Estimates from a network trained on simulations for real and hypothetical materials (not calculations)

We ran ML-r²SCAN+U on CoNiAg2IrF9 in P2_1 (temp. 300 K) and found that its monoisotopic lattice thermal conductivity is 1.07 W/(m K).

We ran ML-r²SCAN+U on Ca2MnHfO6 in R3 (temp. 300 K) and found that its monoisotopic lattice thermal conductivity is 5.8 W/(m K).

We ran ML-r2SCAN meta-GGA on ZnIn2GeN4 in I-42m (temp. 300 K) and found that its monoisotopic lattice thermal conductivity is 46 W/(m K).

We ran ML-r2SCAN meta-GGA on KTi2N3 in Cmc2_1 (temperature: 300) and found that its average LTC at room temperature excluding isotope scattering, from r2SCAN Boltzmann transport calculations is 10.3 W/(m K).

When PtAu2F8 in P2_1/c (temp. 300 K) is calculated with ML-r2SCAN meta-GGA, the monoisotopic lattice thermal conductivity is 1.86 W/(m K).

When MgAs2O6 in C2/c is calculated with ML-r2SCAN meta-GGA, the average LTC at room temperature excluding isotope scattering, from r2SCAN Boltzmann transport calculations is 4.2 W/(m K).

We ran ML-r²SCAN+U on ErFeTeO6 in F-43m (temp. 300 K) and found that its monoisotopic lattice thermal conductivity is 6.9 W/(m K).

We ran ML-r²SCAN+U on Ta2V12Cu2O37 in P2/c (temp. 300 K) and found that its monoisotopic lattice thermal conductivity is 2.02 W/(m K).

When C17H13BrN4O2S in P-1 (temp. 300 K) is calculated with ML-r2SCAN meta-GGA, the monoisotopic lattice thermal conductivity is 1.42 W/(m K).

We ran ML-r2SCAN meta-GGA on YBiOF4 in C2/m and found that its average LTC at room temperature excluding isotope scattering, from r2SCAN Boltzmann transport calculations is 1.85 W/(m K).

When Y8ScFe3Sb4O28 in P2_1/c (temp. 300 K) is calculated with ML-r2SCAN meta-GGA, the monoisotopic lattice thermal conductivity is 3.5 W/(m K).

We ran ML-r2SCAN meta-GGA on HfTi2O6 in Pbcn (temperature: 300) and found that its average LTC at room temperature excluding isotope scattering, from r2SCAN Boltzmann transport calculations is 3.5 W/(m K).

When Cd7InI14Cl in P1 (at 300 K) is calculated with ML-r²SCAN+rVV10, the monoisotopic lattice thermal conductivity is 0.271 W/(m K).

When Ca2Ni2Ta2O9 in P-3c1 (at 300 K) is calculated with ML-r²SCAN+U, the monoisotopic lattice thermal conductivity is 5.9 W/(m K).

We ran ML-r2SCAN meta-GGA on Fe3Ag4AsS9 in C2/m (temperature: 300) and found that its average LTC at room temperature excluding isotope scattering, from r2SCAN Boltzmann transport calculations is 0.75 W/(m K).

We ran ML-r2SCAN meta-GGA on RbAuHfSe3 in P312 (temperature: 300) and found that its average LTC at room temperature excluding isotope scattering, from r2SCAN Boltzmann transport calculations is 0.78 W/(m K).

We ran ML-r2SCAN meta-GGA on La3Sc9ZnB14O40 in Imm2 and found that its average LTC at room temperature excluding isotope scattering, from r2SCAN Boltzmann transport calculations is 3.7 W/(m K).

We ran ML-r2SCAN meta-GGA on Li10I3BrN2 in R-3m (temp. 300 K) and found that its monoisotopic lattice thermal conductivity is 1.53 W/(m K).

When Rb9Ga7CO17 in P-1 is calculated with ML-r2SCAN meta-GGA, the average LTC at room temperature excluding isotope scattering, from r2SCAN Boltzmann transport calculations is 0.75 W/(m K).

We ran ML-r²SCAN+rVV10 on In3SnBi4As3Se10 in P-3m1 (temp. 300 K) and found that its monoisotopic lattice thermal conductivity is 0.95 W/(m K).

We ran ML-r2SCAN meta-GGA on YMgAuO3 in P3 (temp. 300 K) and found that its monoisotopic lattice thermal conductivity is 5.3 W/(m K).

When Cs2As2Se6 in R32 (temp. 300 K) is calculated with ML-r²SCAN+rVV10, the monoisotopic lattice thermal conductivity is 0.33 W/(m K).

We ran ML-r²SCAN+U on calcium manganese pyrophosphate in P-1 (temp. 300 K) and found that its monoisotopic lattice thermal conductivity is 1.98 W/(m K).

We ran ML-r2SCAN meta-GGA on strontium pyroborate in P6_3 (temp. 300 K) and found that its monoisotopic lattice thermal conductivity is 1.84 W/(m K).